Estimates, from a fitted model

# ML-estimated bulk modulus [GPa]; ML-estimated highest phonon frequency [cm⁻¹]; ML-estimated volume per atom V₀ [Å³]; ML-estimated enthalpy of formation [eV per atom]
Fe₀.₉Mn₀.₁ is 142 311 12.0 0.00
Zn₃N is 86 452 13.7 0.02
Fe₃CoS₆ is 73 388 16.2 -0.55
GeClO is 16.2 793 21 -1.41
Pb₃As₂S₈ is 25.6 431 25 -0.31
ZnFe₆O₈ is 166 609 10.5 -1.59
FePdSb5.7Sn0.3 is 78 223 24 -0.18
Zr₀.₁Sc₀.₄₇F₃.₅₃ is 13.4 814 14.9 -2.37
AuBa₂ is 17.4 90.6 43 -0.52
Y₂Mg₂Sn is 53 246 26 -0.51
Al₄Pd is 107 368 16.3 -0.41
Ni0.04Mn0.96As0.968 is 39.3 249 16.9 -0.30
Al₂P₃H₅O₁₀ is 36.6 2421 10.8 -2.13
GaZnO₂ is 126 644 12.5 -1.93
K₂Pb(AlO₃)₂ [R3̄m] is 77 774 14.1 -2.36
Mg₀.₃₁Fe₀.₆₉Cr₂O₄ [Fd3̄m] is 191 697 10.4 -2.29
PrBr₂ is 21.3 190 33 -2.00
CaCeO₃ is 120 592 14.6 -3.56
Ti0.9Zr0.1 is 101 242 18.2 -0.05
BaFe₂N₂ is 99 615 15.2 -0.57
Sc₁₈In₆Re₆O₇ is 129 455 16.9 -1.46
TaHfRu is 205 239 17.6 -0.48
Ba₂ZnTeO₆ is 134 717 13.6 -2.36
B2MoO6 is 31.3 1477 11.9 -2.27